Estimates, from a fitted model

# ML-estimated volume per atom [Å³]; ML-estimated Young's modulus [GPa]
Yb4Si5Al7: 18.74 120
CsEu2NbO6: 15.59 130
SrZnSiSe4: 26.2 52
Rb2La2ZnSe5 (Pnma): 31.3 42
CaFeBO4: 11.04 130
H2N3Sr6: 21.1 71
Cs2SrBi2V4O15: 17.52 56
Lu2GaCu2: 18.90 90
SrMnBi2O6: 13.95 120
Sr4Ta2SO12: 13.77 120
As2Au5: 18.14 56
Gd3Ni4Sn4: 20.0 110
NaGa: 21.8 38
NdSi2Ta2: 18.64 220
SrCaTl: 36.2 32
Ni21Y6Sb2: 14.40 170
LiEu2C0.98B0.02I3N2: 25.3 36
Nb6CuH5SO: 11.04 180
Rb2NaBiMo3O12: 16.92 48
La3Rh: 30.8 33
AgSnSbHO4F: 13.70 53
Ni0.3Co0.7PbSe2O6: 14.50 58
SiH4OCl4: 18.66 11
SnB4N2H6O2: 10.42 36
AuLiS2: 18.63 42
BaIrWO5F2 (P21/c): 14.12 80
H14GeC6Br3O: 12.16 11
Ba6TeAs4P2O24: 15.64 77
PrInRh2 (Fm-3m): 19.38 110
RbNd0.97Pr0.03Te2: 38.7 41
K2Hg3O4: 18.84 41
Zn2NiPt (Fm-3m): 13.17 160